{"compound": "Zr3In4Ag8Te6Pd6", "space_group": "P3m1", "method": "ML-r2SCAN", "absorption cross section per unit volume of a small sphere in water from 700 to 1350 nm [μm²/μm³]": 5.40}
{"compound": "Ga3CuPd4Ca2", "space_group": "P-4m2", "method": "ML-r2SCAN", "absorption cross section per unit volume of a small sphere in water from 700 to 1350 nm [μm²/μm³]": 4.28}
{"compound": "MgIn4Ta3", "space_group": "P4/mmm", "method": "ML-r2SCAN", "absorption cross section per unit volume of a small sphere in water from 700 to 1350 nm [μm²/μm³]": 4.38}
{"compound": "InAu2", "space_group": "I4/mmm", "method": "ML-r2SCAN", "absorption cross section per unit volume of a small sphere in water from 700 to 1350 nm [μm²/μm³]": 3.07}
{"compound": "Sr2CdO3Bi4", "space_group": "P-4m2", "method": "ML-r2SCAN+rVV10", "absorption cross section per unit volume of a small sphere in water from 700 to 1350 nm [μm²/μm³]": 9.3}
{"compound": "Zn2Er", "space_group": "P6/mmm", "method": "ML-r2SCAN", "absorption cross section per unit volume of a small sphere in water from 700 to 1350 nm [μm²/μm³]": 5.25}
{"compound": "ordered Sc2GeSe0.5S0.5", "space_group": "I-4m2", "method": "ML-r2SCAN", "absorption cross section per unit volume of a small sphere in water from 700 to 1350 nm [μm²/μm³]": 6.23}
{"compound": "PdNiAl5MgLa", "space_group": "Pm", "method": "ML-r2SCAN", "absorption cross section per unit volume of a small sphere in water from 700 to 1350 nm [μm²/μm³]": 5.38}
{"compound": "SrHf2Zr2Rh8", "space_group": "Cmmm", "method": "ML-r2SCAN+rVV10", "absorption cross section per unit volume of a small sphere in water from 700 to 1350 nm [μm²/μm³]": 4.52}
{"compound": "Ca3Y2InTe6", "space_group": "Immm", "method": "ML-r2SCAN+rVV10", "absorption cross section per unit volume of a small sphere in water from 700 to 1350 nm [μm²/μm³]": 4.06}
{"compound": "Sr2SmP7Rh12", "space_group": "P-6m2", "method": "ML-r2SCAN", "absorption cross section per unit volume of a small sphere in water from 700 to 1350 nm [μm²/μm³]": 4.93}
{"compound": "Fe12CaSb6", "space_group": "R-3m", "method": "ML-r2SCAN", "absorption cross section per unit volume of a small sphere in water from 700 to 1350 nm [μm²/μm³]": 5.60}